According to ML-r2SCAN+rVV10 with HSE06 band edges, the Pnma NiGe (001)/R-3m SrCN2 (01-12) interface (remark: this method failed a lab check) has an electron Schottky barrier of 1.88 eV.
According to ML-r2SCAN+rVV10 with HSE06 band edges, the P6/mmm NdGa2 (10-11)/F-43m AlSb (110) interface (remark: this method failed a lab check; 4f levels left out) has an electron Schottky barrier of 0.90 eV.
According to ML-r2SCAN+rVV10 with HSE06 band edges, the P63/mmc Ti3Al (0001)/P4/nmm SmSF (001) interface (remark: this method failed a lab check; 4f levels left out) has an electron Schottky barrier of -0.31 eV.
According to ML-r2SCAN+rVV10 with HSE06 band edges, the Fm-3m Pt (111)/I4/mmm Ba2SnO4 (001) interface (remark: this method failed a lab check) has an electron Schottky barrier of 1.88 eV.
At the ML-r2SCAN+rVV10 with HSE06 band edges level, Fm-3m LaTe(100) on Fm-3m CaF2(111) (remark: this method failed a lab check) shows an electron Schottky barrier of 1.67 eV.
At the ML-r2SCAN+rVV10 with HSE06 band edges level, the R-3m PtCoO2 (0001)/Pnma YScO3 (001) interface (remark: this method failed a lab check) shows an electron Schottky barrier of 3.67 eV.
According to ML-r2SCAN+rVV10 with HSE06 band edges, the Im-3m Nb (110)/Pmn21 Ag3PS4 (010) interface (remark: this method failed a lab check) has an electron Schottky barrier of 1.39 eV.
According to ML-r2SCAN+rVV10 with HSE06 band edges, the P4/mmm TiAlN2 (001) [rock salt (100)]/P63/mmc LiNbO2 (0001) interface (remark: this method failed a lab check) has an electron Schottky barrier of 1.07 eV.
According to ML-r2SCAN+rVV10 with HSE06 band edges, Fd-3m Bi2Ru2O7(111) on I4/mmm SrO2(001) (remark: this method failed a lab check) has an electron Schottky barrier of 2.61 eV.
According to ML-r2SCAN+rVV10 with HSE06 band edges, Fm-3m Cu(110) on P-421m BaTe3(100) (remark: this method failed a lab check) has an electron Schottky barrier of 0.69 eV.
At the ML-r2SCAN+rVV10 with HSE06 band edges level, the Im-3m W (100)/P21/m TiS3 (001) interface (remark: this method failed a lab check) shows an electron Schottky barrier of 0.01 eV.
At the ML-r2SCAN+rVV10 with HSE06 band edges level, the I4/mcm FeSn2 (100)/F-43m BP (110) interface (remark: this method failed a lab check) shows an electron Schottky barrier of 1.33 eV.